# Surrogate-model predictions for possibly hypothetical materials (not calculations)

glassy As$_6$Si$_{94}$ by an ML model of a learned potential → density 3.90 g/cm³
glassy 58Y$_2$O$_3$–31Al$_2$O$_3$–11Nb$_2$O$_5$ (mol%) by ML-r²SCAN+rVV10 (remark: a learned potential made the glass) → formation energy -3.57 eV/atom